Surrogate-model predictions for materials that may not exist (not simulated directly):

With ML-r2SCAN+rVV10 with HSE06 band edges, we obtain for a cubic AuZn(110) contact to cubic ZnSe(110) (remark: this method failed a lab check) an n-type Schottky barrier of 1.00 eV.
Calculations on a MnSi/H-terminated diamond(111) Schottky contact with ML-r2SCAN with HSE06 band edges (remark: this method failed a lab check) yield an n-type Schottky barrier of 4.86 eV.
Calculations on a neutral O vacancy (VO) in MgNi7Ge2Mo2O18 in No. 122 (O-rich conditions) with ML-r2SCAN+U yield an E_form of 3.84 eV.
With ML-r2SCAN with HSE06's shift, we obtain for non-crystalline Si0.55Mg0.22Y0.17B0.06O1.665 (remark: a learned potential made the glass; this method failed a lab check) a predicted Tauc gap of 6.49 eV.
Calculations on Th5AuSiAs3 in No. 44 with ML-r2SCAN+rVV10 yield an enthalpy of formation of -1.23 eV/atom.
With ML-r2SCAN meta-GGA, we obtain for ZrMn2BeHgS8 in R3m (at 300 K) an isotopically pure lattice thermal conductivity of 2.94 W/m·K.
Calculations on Se19H24Cl2I2O9 in No. 1 with ML-HSE06 hybrid DFT yield a predicted bandgap energy of 2.27 eV.
With ML-HSE06 hybrid DFT, we obtain for Eu2Lu3AlSi4O16 in P-3 a predicted bandgap energy of 2.95 eV.
With ML-r2SCAN meta-GGA, we obtain for Pt and Ba on each other's sites in Ba4Pt3 in I-43d (charge: 0) a total energy change on exchanging the positions of two nearby atoms of 4.15 eV.
With ML-r2SCAN meta-GGA, we obtain for a-SiO2/(Ga,Sn)O_x/a-HfO2 (Ga:Sn = 75:25 in the interlayer) (remark: a learned potential made the glass; this method failed a lab check; the HfO2 is largely crystalline) a V_th shift of 0.082 V.
With ML-r2SCAN meta-GGA, we obtain for C in Pt at 600 K a segregation free energy at grain boundaries (ΔF_seg) of -0.35 eV.
With ML-r2SCAN+rVV10, we obtain for Fd-3m LiGa(110) on P-4m2 InGaSb2(100) [zincblende (110)] (remark: this method failed a lab check) a work of separation of 1.38 J m⁻².
Calculations on non-crystalline Ga0.1Ge0.44Te0.34Se0.12 with ML-r2SCAN+D3 (remark: a learned potential made the glass) yield a per-atom formation energy of -0.05 eV/atom.
Calculations on non-crystalline Ge0.05Te0.33Se0.62 with ML-r2SCAN+rVV10 (remark: a learned potential made the glass) yield an energy of formation ΔE_f of 0.06 eV/atom.
Calculations on Cu(001) on RuO2(110) (rutile structure) with ML-r2SCAN+rVV10 (remark: this method failed a lab check) yield a work of separation of 2.15 J m⁻².
With ML-r2SCAN+rVV10, we obtain for the (110) surface of GaP in No. 216 (from the bulk band edges) an IP of 5.51 eV.
With ML-r2SCAN meta-GGA, we obtain for non-crystalline BWOxNy (B:W = 88:12, O:N = 23:77) (remark: a learned potential made the glass) a static relative permittivity of 7.13.
With ML-r2SCAN+rVV10, we obtain for amorphous Si50In40Ba10 oxide (remark: a learned potential made the glass) a dens. of 4.42 g cm⁻³.
With ML-DFT (PBEsol), we obtain for CaMgIn2 in No. 62 a resistivity ρ at 300 K of 33.2 uOhm cm.
With ML-r2SCAN+rVV10, we obtain for Sr12ZrTe3Se13 in No. 160 a B_0 of 41.2 GPa.
Calculations on H29C23Se3SO6 in P-1 with ML-HSE06 hybrid DFT yield a predicted bandgap energy of 1.36 eV.
With ML-r2SCAN+rVV10, we obtain for bilayer MoCu2S4 (remark: this method failed a lab check) a work of separation of 0.282 J m⁻².
Calculations on Fr2UCl6 in P-3m1 with ML-r2SCAN+U+rVV10 yield an effective mass of electrons of 18.0 m₀.
Calculations on the (10-10) surface of Mg6Ti8N7 in No. 162 with ML-RPBE yield an energy of adsorption of OH (GGA-RPBE) of -2.12 eV.